## NaSr2AsI2 (P-3m1, #164)
ML-DFT (r2SCAN) results
V/N: 35 Å3/atom

## Y5Hf4In2NiN6 (P4/mmm, #123), neutral point defect V_N
ML-DFT (r2SCAN) results
total magnetic moment change ΔM upon vacancy formation: 0.00 Bohr magnetons

## PbMoP2O8 (C2/c, #15)
ML-r2SCAN+U and HSE06 results
total IR intensity: 14079 km/mol

## Li5Ge2Bi3Se4S6 (P63/mcm)
ML-r2SCAN+SOC results
conduction band spin splitting parameter αc: 0.000 eV Å

## Sr2CuTeO6 (C2/m, #12)
ML-r2SCAN+SOC results
spin-splitting parameter α of the valence band: 0.000 eV Å

## C20H30Br8O8 (P-1)
ML-r2SCAN+SOC results
spin-splitting parameter α of the valence band: 0.000 eV Å

## Ho2AgAlS5 (P-4, #81)
ML-DFT (r2SCAN) results
hole polaron coupling constant (Froehlich alpha): 2.0

## Ag3BSe4 (I-42m, #121)
ML-DFT (r2SCAN) results
Pugh's ratio B/G: 5.7